| Compound | Symmetry | System | Theory | Remark | Transition level above valence band (+1/0) [eV] |
|---|---|---|---|---|---|
| In₃Sc₂YSe₆ | C2/m, No. 12 | Cl_Se | ML-r2SCAN+rVV10 with HSE06 band edges | further charges may be stable | 0.6 |
| MoMgSr₂O₆ | I4/m, No. 87 | Ptᵢ | ML-r2SCAN with HSE06 band edges | further charges may be stable | 2.8 |